| crystal | symmetry | functional | remark | result |
|---|---|---|---|---|
| strontium stannate/silver tantalate interface, (001) orientation, at the in-plane lattice constant of BaTiO3 | - | an ML model of a dielectric-dependent hybrid+SOC | this method failed a lab check | conduction band offset of AgTaO3 with respect to SrSnO3 -0.06 eV |
| BaZn2 | C2/c | ML-DFT (r2SCAN) | - | electron-phonon resistivity at 300 K 80 uOhm cm |